non-crystalline W–B–La–O (15.1 at.% W, 14.2 at.% B, 1.5 at.% La and 69.1 at.% O) by ML-r2SCAN+rVV10 (remark: a learned potential made the glass) -> Young's modulus 35.6 GPa
(20-1)-oriented ZrAg2Te3 surface [C2/m] by ML-RPBE -> adsorption energy of CO by RPBE -0.35 eV
KGa3Cr2O14H6 [R-3m] by ML-DFT-r2SCAN -> shear modulus 31.5 GPa
AlGaBa2Se5 [Cmc2_1], fluorine-on-selenium substitution by ML-r2SCAN+rVV10 with HSE06 band edges (remark: further charges may be stable) -> transition level above valence band (+1/0) 2.02 eV